# ML estimates (not calculations)

We ran ML-r2SCAN+rVV10 with HSE06 band edges on In(101) on Y2O3(110) (bixbyite structure) and found that its Schottky barrier Φn is 1.92 eV.